Predictions of a model fitted to DFT for possibly hypothetical materials (not calculations)

Calculations on Ag1 Au3 Mg17 Pt19 in Amm2 with ML-r2SCAN meta-GGA yield a ħω_p of 5.4 eV.

With ML-r2SCAN meta-GGA, we obtain for Na1 S2 Th1 in P2_1/m an estimated band-gap energy of 0.0 eV.

With ML-r2SCAN+D3, we obtain for non-crystalline Ge40Si11Sb27S22 (remark: a learned potential made the glass) a ΔE_f of 0.0 eV per atom.

With ML-DFT (PBEsol), we obtain for Ba4 Cu3 Rh18 Sb6 Si1 in C2/c an enthalpy of formation of -0.4 eV per atom.

Calculations on Sb2 Sn1 Te4 in R-3m with ML-r2SCAN+rVV10 yield an isotopically pure average lattice thermal conductivity at 300 K (r2SCAN, BTE) of 1.3 W/(m K).

With an ML model of a learned potential, we obtain for non-crystalline (SiO2)0.618(Al2O3)0.212(SrO)0.17 a mass density (ρ) of 2.7 g/cm³.

Calculations on a Zn-on-Cu substitution (ZnCu) in Cu3 Sb4 Y3 in I-43d (at the defect's most favorable μ limit) with ML-r2SCAN with HSE06 band edges (remark: further charges may be stable) yield a defect formation energy at mid-gap of 0.6 eV.

Calculations on a film of triclinic calcium pyrovanadate (100) on cubic lanthanum aluminate (110) with ML-r2SCAN+rVV10 (remark: this method failed a lab check) yield a work of separation per unit area of 1.3 J m⁻².

Calculations on WMoN4 in Pmmn with ML-HSE06 hybrid DFT yield an estimated band-gap energy of 1.0 eV.

With ML-GW (G0W0 from r2SCAN), we obtain for In1 K1 O6 Se2 in Pnma an estimated band-gap energy of 6.1 eV.

With ML-r2SCAN meta-GGA, we obtain for Al alloyed with Br (T = 450 K) a free energy of grain boundary segregation of -1.6 eV.

Calculations on non-crystalline Si0.51Y0.37Sr0.12O0.744N0.634 with ML-r2SCAN with HSE06's shift (remark: a learned potential made the glass; this method failed a lab check) yield an estimated Tauc gap of 4.3 eV.